ML estimates for known or invented materials

When rhombohedral La4Ta3Au2Se14 (lanthanum tantalum gold selenide) (R3) is calculated with ML-r²SCAN+rVV10, the daylight transmittance of a 10 nm film is 42.4 %.
When orthorhombic Lu5In2Se2 (lutetium indium selenide) (Imma) is calculated with ML-r²SCAN, the mass density is 9.1 g/cm^3.
When LaMg4Sc3Cu6Au2 (P4/mmm) is calculated with ML-r²SCAN, the daylight transmittance of a 10 nm film is 41.1 %.
When an Ag2O3(010)/InAs(110) stack is calculated with ML-r²SCAN+rVV10, the interfacial dipole shift is 1.49 eV.
When a SrMnO3(100)/Ba2TiO4(001) stack, fit 2 is calculated with ML-r²SCAN+rVV10, the interfacial dipole shift is 2.36 eV.
When orthorhombic Al2Ir2MnPdZr3 (Amm2) is calculated with ML-r²SCAN, the total DOS at the Fermi energy calculated with SOC is 0.535 per eV per atom.
We ran ML-r²SCAN on tetragonal Cr-Fe-Pd compound Cr2FePd9 (P4/mmm) and found that its elastic tensor component C11 is 216 GPa.
When tetragonal Pd-In-Mg compound PdInMg5 (P4/mmm) is calculated with ML-r²SCAN, the interband ε_2 averaged over 800–2500 nm is 33.4.
We ran ML-r²SCAN on tetragonal Ag2MoO4 (silver molybdenum oxide) (I-42m) and found that its non-SOC r2SCAN band gap is 1.86 eV.
We ran ML-r²SCAN+U on trigonal Ba3Ca2Co3F20Zn2 (P-31c) (evaluated at temperature T = 300 K) and found that its median velocity of the phonons responsible for heat conduction is 2.10 km/s.
When tetragonal ordered SnSe0.8S0.2 (I4/mmm) is calculated with ML-r²SCAN+rVV10, the E_coh with spin-orbit coupling is 3.39 eV atom⁻¹.
When MgAl2Cu8Sn2 (P-31m) is calculated with ML-r²SCAN, the absorptive part ε_2 of the complex permittivity for 633 nm light is 23.4.
When monoclinic MnCrVSe4 (manganese chromium vanadium selenide) (Cm) is calculated with ML-r²SCAN, the density of states at the Fermi energy is 0.265 per eV per atom.
We ran ML-r²SCAN and HSE06 on AlRuTaO6 (P42nm) and found that its magnitude of the hydrostatic piezoelectric strain constant is 0.99 pC/N.
When monoclinic HO8Rb3Se2 (C2/m) is calculated with ML-r²SCAN, the average volume per atom is 17.3 A^3/atom.
We ran ML-r²SCAN on Cr3Al (P4/mmm) and found that its interband ε_2 at 3 eV is 20.6.